Machine-learning estimates, not calculations

When a complex of a Li atom occupying a Sn site and a Sn atom at an interstitial site in litharge-type SnO is calculated with ML-estimated HSE06, the binding energy (positive if they attract) (between neutral defects) is 1.92 eV.